Machine-learning estimates.

1. tetragonal Cs2CuH4 (#136): ML-r2SCAN+rVV10 hole mass 4.8 m_e
2. orthorhombic Cs8NaYZr3As8 (#16), v_As center, under the most favorable growth conditions for the defect: ML-r2SCAN+rVV10 with HSE06 band edges (remark: further charges may be stable) formation energy with Fermi level in mid gap 1.21 eV
3. ZnSO4 (Pnma), (100) surface, from the bulk band edges: ML-r2SCAN+U ionization potential 8.68 eV
4. rhombohedral MgPtF6 (#148): ML-r2SCAN static dielectric constant 4.52